Values estimated by a neural network:

[ML-DFT-PBEsol] GdGa3Cu3Au intermetallic (Cmcm, no. 63): intrinsic resistivity at 300 K = 19 μΩ-cm
[ML-DFT (r2SCAN)] NdGa2CoSb (neodymium gallium cobalt antimonide) (P-1, no. 2): intrinsic resistivity at 300 K = 56 μΩ-cm